Estimates, from a fitted model

Columns: ML-estimated formation enthalpy [eV per atom]; ML-estimated Debye temperature [K]
Ge13C2: 0.11, 406
MgNb3: 0.03, 251
Ag2P [P63/mmc]: 0.02, 222
O4VZn: -2.08, 407
PdBr3: -0.39, 139
ScMn2Sn: -0.40, 347
InPd5N: -0.29, 286
V0.99W0.01Pt2: -0.39, 346
H2O2Sr: -2.01, 337
Cr2SiH4O10: -1.61, 385
Cu2FeO4Sn: -1.28, 354
CaCeO3: -3.56, 452
TiSnRh2: -0.78, 343
CeGa3: -0.59, 277
Ce2Pt: -0.84, 160
Eu2S3 [Fdd2]: -2.17, 263
CoN0.8554Hg0.0546: 0.04, 418
NdPSe4 [P21/c]: -1.04, 204
Mg4O9Sb2: -2.50, 601
Cu2W: 0.15, 360
Rb3YbS3: -1.70, 181
H4PbO4: -0.97, 303
AuO6Tb3: -2.99, 364
LaFe2: 0.00, 223